Estimated by a model fitted to DFT

Q: What does ML-predicted HSE06 give for In on Si's site next to interstitial K in 3C-SiC [F-43m]?
A: The association energy for In(Si)′ + K(i)^{•} -> (In(Si)-K(i))^{×} (energy released on pairing) is 0.67 eV.

Q: What does ML-predicted HSE06 give for a C–Cd defect pair (C(i)–Cd(Al)) in α-Al2O3 (remark: shallow levels aren't counted)?
A: The (2−/1−) charge transition level above the VBM is 5.57 eV.

Q: What does ML-HSE06 give for S on O's site next to Zn on Si's site in alpha-quartz SiO2 [P3221]?
A: The association energy for S(O)^{••} + Zn(Si)^{•} -> (S(O)-Zn(Si))^{•••} (energy released on pairing) is 6.44 eV.

Q: What does estimated HSE06 give for Si migration by the interstitial mechanism in HfO2 [P21/c] (monoclinic, charge +2)?
A: The migration barrier is 2.75 eV.

Q: What does estimated r2SCAN give for P migration by the interstitial mechanism in HfZrO4 [Pc] (ordered ferroelectric, charge +3)?
A: The migration barrier is 1.45 eV.

Task: estimate the ML-estimated HSE06 result for an Al–Ag defect pair (AlTi–AgTi) in anatase (TiO2) (remark: shallow levels aren't counted).
Answer: (2−/1−) charge transition level above the VBM 1.28 eV

Q: What does surrogate r2SCAN give for diffusion of interstitial Au in Si2N2O [Cmc2_1] (orthorhombic, neutral charge state)?
A: The migration barrier is 0.54 eV.

Q: What does estimated HSE06 give for interstitial C next to interstitial F in diamond-cubic Ge [Fd-3m]?
A: The association energy for C(i)^{×} + F(i)′ -> (C(i)-F(i))′ (energy released on pairing) is 0.97 eV.

Task: estimate the ML-predicted HSE06 result for a C–Be defect pair (CO–BeZr) in m-ZrO2 (remark: shallow levels aren't counted).
Answer: (2+/4+) charge transition level above the VBM 2.54 eV

Q: What does estimated HSE06 give for a Sr–Li defect pair (SrGa–LiGa) in monoclinic Ga2O3?
A: The association energy for Fermi level at the host's own trapped hole's level (energy released on pairing) is 1.54 eV.

Q: What does surrogate HSE06 give for a Sc–Mn defect pair (ScAl–MnAl) in wurtzite AlN [P6_3mc] (remark: shallow levels aren't counted)?
A: The (1+/2+) charge transition level above the VBM is 0.65 eV.

Q: What does surrogate HSE06 give for a Te–Be defect pair (TeC–BeC) in diamond (C) (remark: shallow levels aren't counted)?
A: The acceptor ionization energy (1−/0) is 4.44 eV.

Q: What does ML-predicted HSE06 give for Au on Si's site next to K on Si's site in diamond cubic Si [Fd-3m]?
A: The association energy for p-type limit, E_F = E_v (energy released on pairing) is 1.81 eV.

Q: What does surrogate HSE06 give for B on Ga's site next to interstitial Fe in wurtzite GaN [P63mc] (remark: shallow levels aren't counted)?
A: The (2+/3+) charge transition level above the VBM is 0.2 eV.

Q: What does surrogate HSE06 give for a F–Br defect pair (F(i)–Br(O)) in InGaZnO4 [P2/m] (chemically ordered alloy)?
A: The association energy for E_F = E_v + E_g/2 (energy released on pairing) is 0.83 eV.